{"formula": "indium molybdenum oxide (In2Mo2O3)", "sg": "No. 13", "xc": "ML-DFT-r2SCAN", "interband imaginary permittivity ε″ at 2 eV": 12.0}
{"formula": "intermetallic LaPtSn2", "sg": "No. 71", "xc": "ML-r2SCAN+rVV10", "interband imaginary permittivity ε″ at 2 eV": 19.2}
{"formula": "LaSeGa2", "sg": "No. 129", "xc": "ML-r2SCAN+rVV10", "interband imaginary permittivity ε″ at 2 eV": 14.7}
{"formula": "Nb4GeO3", "sg": "No. 194", "xc": "ML-DFT-r2SCAN", "interband imaginary permittivity ε″ at 2 eV": 25.7}
{"formula": "Y2NbCu2Pt", "sg": "P-6m2", "xc": "ML-DFT-r2SCAN", "interband imaginary permittivity ε″ at 2 eV": 19.2}
{"formula": "terbium molybdenum silicide (Tb2Mo3Si4)", "sg": "No. 194", "xc": "ML-DFT-r2SCAN", "interband imaginary permittivity ε″ at 2 eV": 20.9}
{"formula": "Zr4Al15Co3Si2C9", "sg": "No. 194", "xc": "ML-DFT-r2SCAN", "interband imaginary permittivity ε″ at 2 eV": 13.8}
{"formula": "Sc3PdGa", "sg": "P21/m", "xc": "ML-DFT-r2SCAN", "interband imaginary permittivity ε″ at 2 eV": 15.7}
{"formula": "Mn4SiB", "sg": "No. 15", "xc": "ML-DFT-r2SCAN", "interband imaginary permittivity ε″ at 2 eV": 22.7}
{"formula": "intermetallic VPdPt2", "sg": "No. 139", "xc": "ML-DFT-r2SCAN", "interband imaginary permittivity ε″ at 2 eV": 37.8}
{"formula": "intermetallic Rh2AgIn", "sg": "No. 123", "xc": "ML-DFT-r2SCAN", "interband imaginary permittivity ε″ at 2 eV": 17.0}
{"formula": "MgAl4Zn3In4Pd4", "sg": "P4/mmm", "xc": "ML-DFT-r2SCAN", "interband imaginary permittivity ε″ at 2 eV": 19.9}